Surrogate-model predictions

1. diamond cubic silicon, Hf-Fe pair (Hf_Si–Fe_i): ML-estimated hybrid DFT (HSE06) pairing energy (Hf_Si (q = 0) + Fe_i (q = +1) ⇌ (Hf_Si–Fe_i) (q = +1), > 0 is attractive) 0.3 eV